AsInSSe3 (P1) by ML-r²SCAN → electronic permittivity by r2SCAN 6.7
GaF3 (P4/nmm), at 300 K by ML-r²SCAN → isotopically pure lattice thermal conductivity 3 W/(m K)
Cd0.9375Zn0.0625Se/Hg0.125Zn0.5Mg0.375Se interface on Hg0.25Zn0.75Se(001) by ML-HSE06 + SOC (remark: this method failed a lab check) → hole barrier from the first layer into the second 0.3 eV
amorphous Ta46Al33La21 oxide by ML-r²SCAN (remark: a learned potential made the glass) → formation energy -3.2 eV/atom
Al3N4Y (Cm) by ML-r²SCAN → mean lattice thermal conductivity with one isotope of each element at 300 K by the Boltzmann equation in r2SCAN 27 W/(m K)
In0.0625Al0.8125Ga0.125P/In0.375Ga0.625As0.5625P0.4375 interface on AlAs(110) by ML-HSE06 + SOC (remark: this method failed a lab check) → electron barrier from the first layer into the second 0.0 eV
non-crystalline Zr0.69Ti0.22Ge0.09O2 by ML-r2SCAN+rVV10 (remark: a learned potential made the glass) → density 5.1 g/cm³
amorphous SiO2/HfO2 with an oxide layer of 75% Ag and 25% B by ML-r²SCAN (remark: a learned potential made the glass; this method failed a lab check; the HfO2 is largely crystalline) → threshold shift -0.87 V
two-layer BiBr3 slab by ML-r2SCAN+rVV10 (remark: this method failed a lab check) → work of separation 0.18 J/m²
non-crystalline Si0.75Ta0.25OxNy (N/(N+O) = 0.12) by an ML model of a learned potential → density 3.6 g/cm³
Rh(110)/GeS(100) contact, fit 2 by ML-r2SCAN+rVV10 with HSE06 band edges (remark: this method failed a lab check) → electron barrier 0.7 eV
Ag9MgSc2 (R-3m), (0001) face by an ML model of the study of adsorption in HSE06 (starting from r2SCAN's structures) → adsorption energy of H by HSE06 -0.1 eV
non-crystalline Sc0.56Ta0.33Si0.11O1.885 by an ML model of a learned potential → density 5.2 g/cm³
HORb (Cmc21) by ML-r²SCAN → static dielectric constant 8
AsScSe4Sr4 (P4/nmm) by ML-r²SCAN → bulk modulus 49 GPa
Ca2N2Ni3 (Amm2), (111) face by ML-r²SCAN → surface energy 1.2 J/m2
PrH2(111)/monoclinic MoO2(100) interface, fit 2 by ML-r2SCAN+rVV10 (remark: this method failed a lab check) → work of separation 1.9 J/m²
Ca2CsHf2O12RbTa2 (Amm2) by ML-r²SCAN → shear modulus 51 GPa
Cr(110)–CaF2(111) (fluorite type) interface by ML-r2SCAN+rVV10 with HSE06 band edges → electron barrier 3.0 eV
CaInBr3 (Cmcm), (111) surface by ML-r²SCAN → ionization energy 6.0 eV
K2PtS2 (Immm), neutral vacant platinum site, Pt-rich by ML-r²SCAN → formation energy 2.4 eV
MoSi2N4 monolayer/Td-WTe2 by ML-r2SCAN+rVV10 → unrelaxed work of separation 0.3 J/m²
a-ZrO2 covered by largely disordered Zr3Ni by ML-r²SCAN (remark: a learned potential made the glass; this method failed a lab check) → effective work function 3.6 eV
C12H13N3O4S (P-1) by ML-r2SCAN, with HSE06's ε∞ → static dielectric constant 4.1
YMnPt2 (Cmcm) by ML-r²SCAN → plasma frequency 3.6 eV
La5O2Zn2 (Ima2) by ML-r2SCAN+rVV10 → shear modulus 19 GPa
Cs2VW3O12 (P321) by ML-r2SCAN+U → hole mass 9 m_e
CoCrO4Sc (Imma), interstitial cobalt (Co_i) diffusion, ion charge: 2, path: the easiest by ML-r2SCAN on a learned potential's paths → migration barrier 0.5 eV
CaCoF8Zn2 (P-43n) by ML-HSE06 → estimated band gap 5.1 eV
MnSbSn (Fmmm), (001) face by ML-PBEsol → work function 4.5 eV
amorphous SiO2/HfO2 with an oxide layer of 75% W and 25% Tc by ML-r²SCAN (remark: a learned potential made the glass; this method failed a lab check; the HfO2 is largely crystalline) → threshold shift -0.22 V
Pd3InCo (Pm-3m), In and Pd on each other's sites, charge: 0 by ML-r²SCAN → energy to exchange two nearby atoms 1.1 eV